Estimates from a network trained on simulations for known or invented materials (not calculations)

ML-r2SCAN run on Ni3YLa (Cmcm), neutral yttrium monovacancy (V_Y), Y-rich finished: E_f = 3.28 eV
ML-r2SCAN run on Nb3P2 (P4/mbm), neutral phosphorus monovacancy (V_P), P-rich finished: E_f = 2.68 eV
ML-r2SCAN run on TaPt7 (Im-3m), neutral Pt vacancy, Pt-rich finished: E_f = 0.65 eV
ML-r2SCAN run on Ti4Pd12S13 (I-43m), neutral titanium monovacancy (V_Ti), Ti-rich finished: E_f = 4.76 eV
ML-r2SCAN run on SnNiF5 (C2/c), neutral nickel monovacancy (V_Ni), Ni-rich finished: E_f = 2.44 eV
ML-r2SCAN+rVV10 run on LaRbSiTe4 (Pnma), neutral rubidium monovacancy (V_Rb), Rb-rich finished: E_f = 3.36 eV
ML-r2SCAN run on Pt5Ti3 (Ibam), neutral titanium monovacancy (V_Ti), Ti-rich finished: E_f = 2.97 eV
ML-r2SCAN run on InGeSiAs (I212121), neutral arsenic monovacancy (V_As), As-rich finished: E_f = 2.73 eV